However they are worded, all statements below give machine-learned estimates of the named method's results, not calculations or measurements. Some random noise has been added.

Note on the nearest-neighbour configuration of the Ni adatom and one Bi atom in place of a host Se atom in ML MoSe2: binding energy (cost of moving the two defects far apart, all species neutral) with ML-DFT-HSE06 is 1.5 eV.
If ML-r2SCAN+rVV10 is used for Mo(110) deposited over an amount of Al equivalent to 0.82 ML on KCl(001) (rock salt structure) (remark: this method failed a lab check: a work of adhesion's change between two substrates), the resulting separation energy per unit area (after relaxation, impurity kept on the side that minimizes the energy) is about 0.5 J m-2.
We report the ML-DFT-HSE06 E_bind (neutral defects, positive means attraction) for a defect pair of a substitutional lanthanum dopant and tantalum in an interstitial position in diamond-cubic Ge (Fd3̄m, No. 227) as 2.1 eV.
The short answer is that the ML-DFT-HSE06 binding energy of the complex for neutral defects (positive = bound) for Fe on Y's site next to Sc on Y's site in cubic Y2O3 (Ia-3) is 0.4 eV.
When one Cr atom in an interstitial position at the Ge(110) face beneath a layer of TaSi2 (remark: an idealized interface) is treated with ML-DFT-r2SCAN, the best-site segregation energy (interface minus semiconductor interior) is -3.51 eV.
Based on ML-DFT-r2SCAN, the segregation energy (energy change on moving the dopant from inside the semiconductor to its most stable interface site) for the VCoSi (relaxed from COD 8102916)/Si(111) interface with one Sn atom in place of a host Si atom (remark: an idealized interface) is estimated at about -0.09 eV.
The ML-DFT-r2SCAN result for the segregation energy (energy change on moving the dopant from inside the semiconductor to its most stable interface site) of one S atom in place of a host Si atom at the interface of ZrIr2 on Si(100) (remark: an idealized interface) is about -2.3 eV.
For reference, the ML-DFT-HSE06 total association energy (energy released when the vacancy and all dopants come together, all species neutral) for a vacancy with two Se and one B on neighbouring lattice sites in diamond-cubic Ge (Fd-3m) is 4.9 eV.
This section concerns the N-on-Ge substitution located at the Ge(111)/NiSi boundary (remark: an idealized interface), whose interface segregation energy (referenced to the dopant inside the semiconductor, negative if the best interface site attracts it) in ML-DFT-r2SCAN is -1.6 eV.
Using ML-DFT-r2SCAN, we find that the energy of segregation (dopant at the optimal interface site minus dopant in the semiconductor) for a single Zr interstitial at the interface that SiGe(110) forms with ZrGe (FeB type) (remark: an idealized interface) is about -1.4 eV.
ML-DFT-r2SCAN predicts the best-site segregation energy for a substitutional Al atom sitting between the Nb3Au2 film and the Ge(100) surface (remark: an idealized interface) to be -0.8 eV.
For the interfacial segregation energy of Sb on a host lattice site at the interface of Hf5Ge3 on Si(111) (remark: an idealized interface), ML-DFT-r2SCAN yields -0.83 eV.
